At the ML-r2SCAN+rVV10 with HSE06 band edges level, strontium hafnate (010) grown on ruthenium monosilicide (100) shows a valence band offset of SrHfO3 with respect to RuSi of -3.08 eV.

According to ML-r2SCAN with hybrid band edges, an amorphous Nd0.6Ta0.4O1.9 gate dielectric on AlGaAs2 (remark: a learned potential made the glass; this method failed a lab check; 4f levels left out) has a conduction band offset of Nd0.6Ta0.4O1.9 with respect to AlGaAs2 of 1.16 eV.

At the ML-r2SCAN+rVV10 with HSE06 band edges level, a titanium carbide (100)/gallium phosphide (110) Schottky contact (remark: this method failed a lab check) shows an n-type barrier height of 1.09 eV.

At the ML-HSE level, amorphous indium-silicon-antimony-selenium (5 at.% In, 5 at.% Si, 32 at.% Sb and 58 at.% Se) (remark: a learned potential made the glass) shows an estimated band gap (tail states excluded) of 1.95 eV.

According to ML-r²SCAN, MgFe3CuRh (P-1) has a bulk modulus K of 140 GPa.

At the ML-r2SCAN+rVV10 level, Ba2PbO4 (barium orthoplumbate) (Pbam, no. 55) shows a bulk modulus K of 95 GPa.

At the ML-HSE level, ZrVAt6 (P-31m, no. 162) shows an estimated band gap E_g of 1.84 eV.

According to ML-r2SCAN+rVV10, Al3Sc(111) on Sr-ended SrHfO3(101) (orthorhombic perovskite structure) (remark: this method failed a lab check) has a work of separation of 1.14 J/m2.

According to ML-r²SCAN, Ca2Mg3Ag4 intermetallic (Cmce, no. 64) has a plasma frequency of 4.64 eV.

According to ML-HSE06 + spin-orbit coupling, GaAs/Zn0.375Mg0.625S on Ge(110) (remark: this method failed a lab check) has a conduction band offset of Zn0.375Mg0.625S with respect to GaAs of 0.29 eV.

At the ML-r²SCAN level, Mn3Co4As (manganese cobalt arsenide) (I4/mmm, no. 139) shows a ρ(300 K) of 32.1 μΩ-cm.

According to ML-r2SCAN with HSE06's shift, amorphous Ge35Se50Ti15 (remark: a learned potential made the glass; this method failed a lab check) has an estimated Tauc bandgap E_g of 1.23 eV.

According to ML-r²SCAN, RbClF6 (R-3) has a conduction-band effective mass of 7.1 m_e.

At the ML-r²SCAN level, Sr3Tm4O9 (strontium thulium oxide) (R3, no. 146) shows a shear elastic modulus of 58 GPa.

According to ML-r2SCAN with hybrid band edges, an amorphous Hf0.9Ge0.1O1.6 gate dielectric on gallium nitride (remark: a learned potential made the glass; this method failed a lab check) has a conduction band offset of Hf0.9Ge0.1O1.6 with respect to GaN of 1.74 eV.

At the ML-r²SCAN level, Mg6PdAg3 intermetallic (P-6m2, no. 187) shows a shear elastic modulus of 26.6 GPa.

At the ML-r²SCAN level, AuAl3 intermetallic (Cmcm, no. 63) shows a plasma frequency of 6.28 eV.

According to ML-r2SCAN+rVV10, lanthanum borate (101) on Ba3TiS5(001) (remark: this method failed a lab check) has a work of separation of 0.96 J/m2.

According to ML-r2SCAN+rVV10, the (110) surface of KSn3Te4 (Cmmm) has a vacuum work function of 2.98 eV.

According to ML-HSE06 + spin-orbit coupling, the Ge0.96875Si0.03125–zinc selenide heterointerface on GaP(001) (remark: this method failed a lab check) has a valence band offset of Si0.03125Ge0.96875 with respect to ZnSe of 1.55 eV.

According to ML-r²SCAN, La3O4Br (Cmcm, no. 63) has a hole effective mass m_p* of 3.17 m_e.

At the ML-r²SCAN level, the (001) surface of ZnSiSe3 (Cmme) shows a γ_surf of 0.11 J/m2.

At the ML-r²SCAN level, amorphous Fe63B28Cu9 (remark: a learned potential made the glass; the modulus is about 15% above a fully relaxed glass's) shows a Young's modulus of 186 GPa.

According to ML-r2SCAN with HSE06 band edges, TaC on InGaAs2(110) (remark: this method failed a lab check) has an n-type barrier height of -0.27 eV.